Approximate values from a learned model for materials that may not exist.

formula & space group & functional & estimated band-gap energy [eV] \\
\hline
Ge₂SeTe & #160 & ML-HSE06 hybrid DFT & 0.37 \\